Estimated by a model fitted to DFT

Ru(10-10) (P6_3/mmc) deposited on La2BiO2(103) (I4/mmm)
functional: surrogate r2SCAN+rVV10
work of separation W_sep: 2.24 J/m²

I4/mmm CaO2(001) on I41/a SrZnF4(001)
functional: surrogate r2SCAN+rVV10
work of separation W_sep: 0.75 J/m²

NaHoS2(10-14) (R-3m) deposited on AlP(110) (F-43m)
functional: surrogate r2SCAN+rVV10
work of separation W_sep: 0.81 J/m²

Co(0001) (P6_3/mmc) deposited on AlP(111)A (F-43m)
functional: surrogate r2SCAN+rVV10
remark: this method failed a lab check: work of separation
work of separation W_sep: 2.73 J/m²

Cmcm NbB(001) on P63/mmc Cd(10-10)
functional: surrogate r2SCAN+rVV10
work of separation W_sep: 2.31 J/m²

Sb2Te3(0001) (R-3m) deposited on ZnTiO3(0001) (R-3)
functional: surrogate r2SCAN+rVV10
work of separation W_sep: 0.43 J/m²

VNi3(001) (I4/mmm) deposited on Nb3S4(11-20) (P6_3/m)
functional: surrogate r2SCAN+rVV10
work of separation W_sep: 2.22 J/m²

In6WO12(0001) (R-3) deposited on CaGa2As2(10-14) (R-3m)
functional: surrogate r2SCAN+rVV10
work of separation W_sep: 0.9 J/m²

Pd3S(001) (Cmcm) deposited on HoHg(100) (Pm-3m)
functional: surrogate r2SCAN+rVV10
work of separation W_sep: 3.98 J/m²

ZrS2(0001) (P-3m1) deposited on BP(111)B (F-43m)
functional: surrogate r2SCAN+rVV10
work of separation W_sep: 0.48 J/m²

Ag(110) (Fm-3m) deposited on NiGe(101) (Pnma)
functional: surrogate r2SCAN+rVV10
work of separation W_sep: 1.96 J/m²

BiTi8O7(010) (Cmmm) deposited on W(111) (Im-3m)
functional: surrogate r2SCAN+rVV10
work of separation W_sep: 2.69 J/m²

ThRh3(111) (Pm-3m) deposited on SiO2(101) (P4_12_12)
functional: surrogate r2SCAN+rVV10
remark: this method failed a lab check: work of separation
work of separation W_sep: 2.62 J/m²

SnS2(0001) (P-3m1) deposited on SiC2N4(111) (Pn-3m)
functional: surrogate r2SCAN+rVV10
work of separation W_sep: 0.26 J/m²

PdSb2(110) (Pa-3) deposited on Nb4O5(100) (P4_2/nmc)
functional: surrogate r2SCAN+rVV10
work of separation W_sep: 2.57 J/m²

Ag(111) (Fm-3m) deposited on ZrIr3(100) (Pm-3m)
functional: surrogate r2SCAN+rVV10
work of separation W_sep: 3.15 J/m²

Ni3C(01-12) (R-3c) deposited on FeP2(010) (Pnnm)
functional: surrogate r2SCAN+rVV10
remark: this method failed a lab check: work of separation
work of separation W_sep: 3.47 J/m²

Pnma Ni2Si(001) on P4/nmm CaHBr(001)
functional: surrogate r2SCAN+rVV10
remark: this method failed a lab check: work of separation
work of separation W_sep: 0.41 J/m²

Mg2GeO4(110) (Fd-3m) deposited on CdS(110) (F-43m)
functional: surrogate r2SCAN+rVV10
work of separation W_sep: 1.36 J/m²

Nb(110) on BaF2(111) (fluorite structure)
functional: surrogate r2SCAN+rVV10
remark: this method failed a lab check: a work of adhesion's change between two substrates
work of separation W_sep: 0.71 J/m²

TmOI(001) (P4/nmm) deposited on Cu2ZnSnS4(100) (I-4)
functional: surrogate r2SCAN+rVV10
work of separation W_sep: 0.19 J/m²

LaSb(100) (Fm-3m) deposited on TiAl(001) (P4/mmm)
functional: surrogate r2SCAN+rVV10
work of separation W_sep: 2.32 J/m²

P63/mmc Be(0001) on Fm-3m KCl(110)
functional: surrogate r2SCAN+rVV10
remark: this method failed a lab check: work of separation
work of separation W_sep: 0.33 J/m²

NdHg(111) (Pm-3m) deposited on Ti2InN(0001) (P6_3/mmc)
functional: surrogate r2SCAN+rVV10
work of separation W_sep: 2.89 J/m²

Ta2N(10-10) (P-31m) deposited on NbSb2(001) (C2/m)
functional: surrogate r2SCAN+rVV10
work of separation W_sep: 3.48 J/m²

Fd-3m YRh2(100) on I4/mcm Ta2B(001)
functional: surrogate r2SCAN+rVV10
work of separation W_sep: 4.45 J/m²

P42/mnm Ti2N(111) on Pnma GeS(100)
functional: surrogate r2SCAN+rVV10
remark: this method failed a lab check: work of separation
work of separation W_sep: 2.59 J/m²

Cs(100) (Im-3m) deposited on TaN(100) (Fm-3m)
functional: surrogate r2SCAN+rVV10
work of separation W_sep: 0.44 J/m²

Pnma Ru2Si(001) on P63/mmc WB2(0001)
functional: surrogate r2SCAN+rVV10
work of separation W_sep: 5.22 J/m²

Pm-3m Ba3SnO(110) on Pnma GdAlO3(100)
functional: surrogate r2SCAN+rVV10
remark: this method failed a lab check: work of separation
work of separation W_sep: 0.69 J/m²

Pm-3m ZrIr3(100) on I-42m Cu2CdGeTe4(001)
functional: surrogate r2SCAN+rVV10
remark: this method failed a lab check: work of separation
work of separation W_sep: 2.82 J/m²

LaH2(111) (Fm-3m) deposited on Pr2O2Te(101) (I4/mmm)
functional: surrogate r2SCAN+rVV10
remark: this method failed a lab check: work of separation
work of separation W_sep: 0.75 J/m²